## a-(Si$_{0.65}$Zr$_{0.35}$)O$_{2}$
ML-r2SCAN results
remark: a learned potential made the glass
static relative permittivity: 7.6

## amorphous Ge54Si32Al14 oxide
ML-r2SCAN results
remark: a learned potential made the glass
static relative permittivity: 5.18

## a-Se-Si-In (31 at.% Si and 19 at.% In, balance Se)
ML-r2SCAN results
remark: a learned potential made the glass
static relative permittivity: 13.5

## a-Al$_{27.2}$La$_{17.4}$O$_{32.7}$N$_{22.7}$
ML-r2SCAN results
remark: a learned potential made the glass
static relative permittivity: 17.6

## amorphous Si48B36Al16 oxide
ML-r2SCAN results
remark: a learned potential made the glass
static relative permittivity: 4.01

## a-Ti$_{24.6}$Al$_{15.7}$O$_{33.4}$N$_{26.3}$
ML-r2SCAN results
remark: a learned potential made the glass
static relative permittivity: 23.5

## amorphous Cr80Hf20 oxide
ML-r2SCAN results
remark: a learned potential made the glass
static relative permittivity: 11.6

## a-Te-Pb-O (cation ratio Te:Pb = 84:16)
ML-r2SCAN results
remark: a learned potential made the glass
static relative permittivity: 23.9

## amorphous scandium tellurium oxide (Sc$_{0.67}$Te$_{0.33}$O$_{1.665}$)
ML-r2SCAN results
remark: a learned potential made the glass
static relative permittivity: 18.8

## amorphous tantalum lead oxide (Ta$_{0.65}$Pb$_{0.35}$O$_{1.975}$)
ML-r2SCAN results
remark: a learned potential made the glass
static relative permittivity: 20.9

## amorphous Si61Hf23Zr16 oxide
ML-r2SCAN results
remark: a learned potential made the glass
static relative permittivity: 7.8

## amorphous Si79B21 oxynitride with 32% N
ML-r2SCAN results
remark: a learned potential made the glass
static relative permittivity: 4.81

## a-IZO (Zn:In = 85:15)
ML-r2SCAN results
remark: a learned potential made the glass
static relative permittivity: 12.9

## amorphous silicon tungsten oxide (Si$_{0.66}$W$_{0.34}$O$_{2.34}$)
ML-r2SCAN results
remark: a learned potential made the glass
static relative permittivity: 5.57

## amorphous aluminum silicon germanium oxide (Al$_{0.58}$Si$_{0.38}$Ge$_{0.04}$O$_{1.71}$)
ML-r2SCAN results
remark: a learned potential made the glass
static relative permittivity: 6.40

## a-Ta-Ti-Si-O (cation ratio Ta:Ti:Si = 78:15:7)
ML-r2SCAN results
remark: a learned potential made the glass
static relative permittivity: 18.3

## amorphous silicon magnesium phosphorus oxide (Si$_{0.67}$Mg$_{0.21}$P$_{0.12}$O$_{1.85}$)
ML-r2SCAN results
remark: a learned potential made the glass
static relative permittivity: 4.84

## a-ITZO (Sn:Zn:In = 60:29:11)
ML-r2SCAN results
remark: a learned potential made the glass
static relative permittivity: 14.8

## a-Te-Ag-Se-W (32 at.% Ag, 22 at.% Se and 10 at.% W, balance Te)
ML-r2SCAN results
remark: a learned potential made the glass
static relative permittivity: 23.7

## amorphous boron lanthanum zirconium oxide (B$_{0.59}$La$_{0.27}$Zr$_{0.14}$O$_{1.57}$)
ML-r2SCAN results
remark: a learned potential made the glass
static relative permittivity: 12.3

## amorphous silicon aluminum phosphorus oxide (Si$_{0.6}$Al$_{0.21}$P$_{0.19}$O$_{1.99}$)
ML-r2SCAN results
remark: a learned potential made the glass
static relative permittivity: 4.22

## amorphous C77Ti23 oxide
ML-r2SCAN results
remark: a learned potential made the glass
static relative permittivity: 8.0

## amorphous Zr53Cu24Si23 oxide
ML-r2SCAN results
remark: a learned potential made the glass
static relative permittivity: 15.8

## amorphous aluminum niobium indium boron oxide (Al$_{0.37}$Nb$_{0.29}$In$_{0.24}$B$_{0.1}$O$_{1.79}$)
ML-r2SCAN results
remark: a learned potential made the glass
static relative permittivity: 13.5